Q: What does ML-r²SCAN+rVV10 give for Zr4BS5 [C2/m, no. 12]?
A: The hyperbolic bandwidth is 0.408 eV.